# Surrogate-model predictions for possibly hypothetical materials (not simulated directly)

When MnInGeS₄ (I4̄) is calculated with ML-r²SCAN, the largest shear piezoelectric strain coefficient is 23.9 pC/N.
We ran ML-r2SCAN+rVV10 on Be(0001) on Ta-ended TaN(0001) (ε-TaN structure) (remark: this method failed a lab check) and found that its contact angle is 0 °.
When Ti2Ta3W2 (C2/m) is calculated with ML-r²SCAN, the cohesive energy per atom with spin-orbit coupling (SOC) is 6.75 eV atom⁻¹.
When ZnIn₂Ga (P4/mmm) is calculated with ML-r²SCAN, the density of states at the Fermi level with spin-orbit coupling is 0.377 per eV per atom.
We ran ML-r²SCAN on La₃MgTaNbNi₉ (P6̄2m) and found that its μ0M is 0.023 T.
We ran ML-r2SCAN with HSE06 band edges on the point defect Sb_Ge in melilite-type Ba₂MgGe₂O₇ (remark: further charges may be stable) and found that its (0/1−) thermodynamic transition level below the conduction band edge is 1.63 eV.
When ZrTaN (P4/nmm) is calculated with ML-r²SCAN, the energy width ΔE of the hyperbolic window is 0.000 eV.
We ran ML-r²SCAN on Ta₂Co₃Si₅ (Imm2) and found that its highest plasma frequency ωp in any direction is 3.17 eV.